Machine-learning estimates, not calculations

ZrO2, N interstitial carrying total charge +1, tetragonal; surrogate HSE06; migration barrier: 1.5 eV